Note: every value here is a machine-learned estimate of the named method's result; none was calculated or measured. Some random noise has been added.

For Sr on In's site next to Te on O's site in bixbyite In2O3 (Ia-3), the ML-DFT-HSE06 binding energy (positive means attraction) for neutral pair from neutral constituents is about 1.3 eV.
For Hf on Mo's site next to interstitial Zr in 2H-MoS2 (P63/mmc), the complex binding energy (neutral defects, positive means attraction) expected from ML-DFT-HSE06 is 1.83 eV.
Here the complex binding energy (sum of the two neutral formation energies minus that of the neutral pair) for tin on the W sublattice directly beside gold occupying one W site in 1L tungsten diselenide is given by ML-DFT-HSE06 as 1.3 eV.
Applied to a defect pair of a Sb dopant on a Zr site and a Ge dopant on a Zr site in monoclinic ZrO2 (P21/c), ML-DFT-HSE06 gives the pair binding energy for neutral defects (energy released on pairing) as about 0.58 eV.
With exchange and correlation described by ML-DFT-HSE06, the E$_{bind}$ (> 0 is attractive) for neutral pair from neutral constituents for Ag on Ce's site next to N on O's site in ceria (CeO2) is about 0.6 eV.
We consider the Ag(La)-Scᵢ complex in hexagonal La₂O₃, for which the ML-DFT-HSE06 complex binding energy (energy cost of separating the pair) for neutral pair from neutral constituents is 6.2 eV.
When an interstitial oxygen atom next to an interstitial nitrogen atom (O_i–N_i) in 2H-MoS2 is treated with ML-DFT-HSE06, the pairing energy for neutral pair from neutral constituents (positive if bound) is 0.74 eV.
The binding energy (> 0 is attractive) for neutral pair from neutral constituents for H on Te's site next to interstitial Mo in ZnTe (F-43m), according to ML-DFT-HSE06, is 1.6 eV.
The E_bind (neutral pair from neutral constituents, positive if bound) for Na on Mg's site next to vanadium on Mg's site in MgO (Fm-3m), according to ML-DFT-HSE06, is 5.3 eV.
If you need the binding energy Eb (neutral pair from neutral constituents, energy cost of separating the pair) for Sn-site As paired with an O monovacancy in tetragonal SnO, ML-DFT-HSE06 gives 0.74 eV.
In the ML-DFT-HSE06 description of a pair made of a native oxygen interstitial and an aluminum vacancy in rhombohedral lanthanum aluminum oxide (R3̄c), the complex binding energy (positive means attraction) for neutral defects is 1.6 eV.
According to ML-DFT-HSE06, the binding energy of the complex for neutral defects (> 0 is attractive) for a S–Mo defect pair (S_{O}–Moᵢ) in bromellite (BeO) equals about -0.3 eV.
Evaluating the binding energy (neutral defects, energy cost of separating the pair) for the ruthenium interstitial adjacent to a bromine substitutional on selenium in zinc-blende ZnSe with ML-DFT-HSE06 gives 0.5 eV.
Next is the complex formed by fluorine substituting for nitrogen and strontium substituting for gallium in GaN, where ML-DFT-HSE06 puts the E_bind (energy cost of separating the pair) for neutral defects at 4.0 eV.
In ML-DFT-HSE06, the complex binding energy (neutral defects, positive if bound) associated with Cr on Ga's site next to Cr on Zn's site in InGaZnO4 (P2/m, an ordered alloy) is -0.04 eV.
For the binding energy (positive if they attract) (between neutral defects) for a Mo interstitial defect neighboring a missing O atom (Mo(i)–v(O)) in tetragonal hafnium silicate (I4_1/amd), the ML-DFT-HSE06 value is 3.70 eV.
In this work, the binding energy of the complex for neutral pair from neutral constituents (energy released on pairing) for a nearest-neighbor Mn_i–As_Mg pair in MgO at the ML-DFT-HSE06 level is about 4.62 eV.
